Estimates, from a fitted model

# ML-estimated ε_0; ML-estimated incompressibility [GPa]; ML-estimated band gap [electron-volts]
Mn0.1Co0.9NiO2 | 13, 185, 3.0
KLi2V5O14 | 12, 44.2, 2.3
Na2Ca6Sm3Nb5O24 | 27, 121, 4.2
iridium tetrafluoride | 4.8, 31.6, 1.3
NaPd2BiO6 | 18, 118, 1.3
Ba2Mg0.95Zn0.05CrO6 | 16, 110, 1.7
Gd0.7La0.3I3 | 9, 18.2, 3.3
Nd2Mn4O11 | 18, 148, 1.5
V3NiAgO9 | 10, 86, 1.7
NaCa0.6Mg0.4VO4 | 9, 77, 3.6
VRh3O7 | 13, 191, 1.2
Cs1.67Ag0.33SO4 | 6.4, 26.0, 3.8
CaNaAlO3 | 10, 83, 5.8
Mg3WO6 (P21/c, #14) | 14, 150, 3.9
SrNa2Ta2O7 (Cmcm, #63) | 38, 113, 3.9
Sr2NiC2O7 | 9, 87, 4.7